Rough figures, taken from calculations and perturbed at random

Q: What does approximate HSE06 give for a nearest-neighbor pair of Ge in place of one Ga atom and F substituting for O in beta-Ga2O3 [C2/m]?
A: The complex binding energy, F_O(+1) + Ge_Ga(+1) → F_O–Ge_Ga(+2) is -1.1 eV.

Task: estimate the approximate HSE06 result for the 1NN complex of F substituting for C with one O atom in an interstitial position in 4H-SiC.
Answer: binding energy evaluated at mid-gap 5.37 eV

Task: estimate the approximate HSE06 result for a nearest-neighbor pair of N replacing an O atom and Al substituting for Hf in ferroelectric orthorhombic HfO2.
Answer: fixed-charge binding energy for Al_Hf(-1) + N_O(-1) → Al_Hf–N_O(-2) -0.57 eV

Q: What does approximate HSE06 give for a H_i interstitial beside a vacant Si site in β-Si3N4 (remark: the host may rearrange around v_Si–H_i(0); v_Si can rearrange into a lower defect)?
A: The binding energy for v_Si(-1) + H_i(+1) → v_Si–H_i(0) is 2.15 eV.

Task: estimate the approximate HSE06 result for the nearest-neighbour pair of Si at a site normally held by Ga and a vacancy left by a missing In atom in crystalline InGaZnO4, with Ga and Zn ordered in rows (remark: Si_Ga–v_In can rearrange into a lower defect).
Answer: energy gain upon Si_Ga(+1) + v_In(-3) → Si_Ga–v_In(-2) 1.21 eV

Q: What does approximate HSE06 give for the 1NN complex of Zn on the In sublattice with the N_P substitutional defect in zinc-blende InP?
A: The binding energy of the neutral pair is 0.22 eV.

Q: What does approximate HSE06 give for N substituting for Si next to a N atom at an interstitial site in Si-I?
A: The binding energy in the neutral charge state is 2.49 eV.

Q: What does approximate HSE06 give for Hf on Zr's site next to N on O's site in monoclinic ZrO2 [P21/c] (remark: Hf_Zr–N_O(+5) may not be converged)?
A: The binding energy of the complex formed via Hf_Zr(0) + N_O(+5) → Hf_Zr–N_O(+5) is 0.15 eV.

Task: estimate the approximate HSE06 result for substitutional S on the P site adjacent to one Cd atom in place of a host Ga atom in zinc-blende GaP [F-43m].
Answer: binding energy (positive if they attract) (between neutral defects) 3.6 eV

Task: estimate the approximate HSE06 result for the Fe-on-Ga substitution in the first coordination shell of one As atom in place of a host N atom in wurtzite GaN [P63mc].
Answer: fixed-charge binding energy for As_N(+1) + Fe_Ga(0) → As_N–Fe_Ga(+1) 0.69 eV

Q: What does approximate HSE06 give for H at an interstitial site adjacent to the V_Mo defect in bulk 2H-MoS2?
A: The complex binding energy, v_Mo(-2) + H_i(+1) → v_Mo–H_i(-1) is 2.13 eV.

Task: estimate the approximate HSE06 result for the Y_Zr-H_i pair in HfZrO4 [Pc] (an ordered alloy).
Answer: stabilization energy of the pair in Y_Zr(-1) + H_i(+1) → Y_Zr–H_i(0) -0.05 eV

Q: What does approximate HSE06 give for F in place of one O atom paired with a F atom occupying an O site in rhombohedral LaAlO3?
A: The charge-conserving binding energy for F_O(+1) + F_O(+1) → F_O–F_O(+2) is 0.31 eV.

Q: What does approximate HSE06 give for a nearest-neighbor pair of Si replacing an Al atom and Ge substituting for Al in wurtzite AlN [P63mc]?
A: The pair binding energy for a Fermi level at the conduction band's bottom is 1.06 eV.

Task: estimate the approximate HSE06 result for an Y_Al substitution next to a H interstitial in alpha-Al2O3.
Answer: stabilization energy of the pair in Y_Al(0) + H_i(+1) → Y_Al–H_i(+1) 0.4 eV

Task: estimate the approximate HSE06 result for Sn on In's site next to W on In's site in bixbyite In2O3.
Answer: equilibrium binding energy at mid-gap -1.01 eV